Formula; Symmetry; Case; Theory; Remark; Defect formation energy with E_F halfway between the VBM and CBM [eV]
CaGeO3; P-1; C on O's site, in the growth that favours it most; ML-r2SCAN with HSE06 band edges; further charges may be stable; 4.1
InGaAlN3 (indium gallium aluminum nitride); Imm2; V_In, at the chemical potential limit most favorable to the defect; ML-r2SCAN+rVV10 with HSE06 band edges; further charges may be stable; 6.0
Mg8B5N10I; Imma; Ta on N's site, in the growth that favours it most; ML-r2SCAN with HSE06 band edges; further charges may be stable; 4.7
RaTiO3 (radium titanium oxide); R3m; Nb_Ti, at the chemical potential limit most favorable to the defect; ML-r2SCAN with HSE06 band edges; further charges may be stable; -0.7